Machine-learning estimates for known or invented materials.

| Compound | Space group | System | Functional | Remark | Result |
|---|---|---|---|---|---|
| Sr2In2O5 | C2/m | point defect N_O, at the chemical potential limit most favorable to the defect | ML-r2SCAN with HSE06 band edges | further charges may be stable | energy of defect formation with the Fermi level at the gap centre 2.64 eV |
| face-centered cubic aluminum | - | isolated Ca solute atom | ML-r2SCAN | - | dissolution energy from the elemental solute 0.26 eV |
| orthorhombic LaAsTe(101)/matlockite-type NdOCl(001) interface | - | - | ML-r2SCAN+rVV10 | this method failed a lab check | work of separation per unit area 0.38 J/m2 |
| Fe64B36 amorphous alloy (at.%) | - | - | ML-r2SCAN | a learned potential made the glass; the modulus is about 15% above a fully relaxed glass's | E 220 GPa |
| monolayer MoSe2 on NiTe2 | - | - | ML-r2SCAN+rVV10 | - | unrelaxed work of separation W_sep 0.30 J/m2 |
| Ta2NbMo8 (21-1) surface | C2/m | - | ML-r2SCAN | - | WF 4.17 eV |
| amorphous Ta0.8La0.2O1.97N0.22 on GaN | - | - | ML-r2SCAN with hybrid band edges | a learned potential made the glass; this method failed a lab check | electron injection barrier 1.21 eV |
| orthorhombic MoO3(100)/orthorhombic La3TaO7(001) heterojunction | - | - | ML-r2SCAN+rVV10 with HSE06 band edges | - | VBO (MoO3 relative to La3TaO7) -2.21 eV |
| Zr2PtCu3Al4 | P-4m2 | - | ML-r2SCAN | - | ωp 4.36 eV |
| CaCd2As2 | P-3m1 | interstitial As, in the growth that favours it most | ML-r2SCAN+rVV10 with HSE06 band edges | further charges may be stable | energy of defect formation with the Fermi level at the gap centre 2.33 eV |
| RbHg2AsO4 | Pbam | - | ML-r2SCAN | - | hole effective mass mp* 1.12 mₑ |
| Cs2Mn2BiTe4 | C2/m | - | ML-r2SCAN+rVV10 | - | predicted band gap Eg 1.24 eV |
| thallium hexafluorophosphate | R-3 | - | ML-r2SCAN | - | static dielectric constant ε0 9.3 |
| Pnma TiSi(210) on P42/mnm GeO2(110), fit 2 | - | - | ML-r2SCAN+rVV10 with HSE06 band edges | this method failed a lab check | electron injection barrier 0.35 eV |
| Pb3(BO3)2 | I-4 | - | ML-r2SCAN+U+rVV10 | - | bulk modulus 40.7 GPa |
| a-Si52Te48 (at.%) | - | - | ML-r2SCAN with HSE06's shift | a learned potential made the glass; this method failed a lab check | predicted Tauc-plot optical bandgap 1.12 eV |
| SrZrO3–BaSnO3 heterointerface, strained to BaSnO3 (001) | - | - | an ML model of a dielectric-dependent hybrid + spin-orbit coupling | this method failed a lab check | CBO (BaSnO3 relative to SrZrO3) -2.90 eV |
| C4H10P4O2 | C2/c | - | ML-HSE06 | - | predicted band gap Eg 5.20 eV |
| ZrTe2/1L-MoSe2 | - | - | ML-r2SCAN+rVV10 | - | unrelaxed work of separation W_sep 0.27 J/m2 |
| Tl(10-10)/1L-MoSe2 | - | - | ML-r2SCAN+rVV10 with HSE06 band edges | this method failed a lab check | electron injection barrier 0.39 eV |
| cubic RhSi(100)/hexagonal MoS2(0001) contact, lattice match 2 | - | - | ML-r2SCAN+rVV10 with HSE06 band edges | this method failed a lab check | electron injection barrier 0.46 eV |
| CuS on InGaP2(001) | - | - | ML-r2SCAN with HSE06 band edges | this method failed a lab check | electron injection barrier 0.93 eV |
| Li4AlNbO6 | C2 | - | ML-r2SCAN | - | bulk modulus 117 GPa |
| TlIn2AlAs4 | I-4 | - | ML-HSE06 | - | predicted band gap Eg 0.59 eV |